Estimated by a model fitted to DFT

At the ML-r2SCAN+rVV10 level, Pnma NiSi(001) on Pm-3m Ni3Ge(100) shows a work of separation of 4.7 J/m². According to ML-r2SCAN+rVV10, Fm-3m Co(100) on P63/mmc BN(0001) (remark: this method failed a lab check: work of separation) has a work of separation of 0.4 J/m². At the ML-r2SCAN+rVV10 level, cubic AlP(111)A on top of cubic GaAs(111)B shows a work of separation of 2.7 J/m². At the ML-r2SCAN+rVV10 level, P63/mmc Mg(10-11) on P6/mmm BaAg5(10-10) shows a work of separation of 1.7 J/m². According to ML-r2SCAN+rVV10, rhombohedral Sb(01-15) on top of bcc V(110) has a work of separation of 2.7 J/m². At the ML-r2SCAN+rVV10 level, cubic Mo3Si(110) on top of tetragonal Sn(110) shows a work of separation of 3.6 J/m². At the ML-r2SCAN+rVV10 level, Cmmm Ta5B6(010) on Pnma LaAsTe(100) (remark: this method failed a lab check: work of separation) shows a work of separation of 1.2 J/m². At the ML-r2SCAN+rVV10 level, cubic MgAg(111) on top of cubic GaAs(110) (remark: this method failed a lab check: work of separation) shows a work of separation of 1.2 J/m². At the ML-r2SCAN+rVV10 level, B2 VTc(100) on top of monoclinic Ti8Se3(20-1) shows a work of separation of 5.3 J/m². At the ML-r2SCAN+rVV10 level, P-3m1 Pr2O3(0001) on C2/c YNbO4(22-1) shows a work of separation of 1.7 J/m². At the ML-r2SCAN+rVV10 level, orthorhombic MgB4(001) on top of PbFCl-type NdOCl(001) shows a work of separation of 0.5 J/m². At the ML-r2SCAN+rVV10 level, rutile RuO2(101) on top of tetragonal W5Si3(110) shows a work of separation of 3.7 J/m².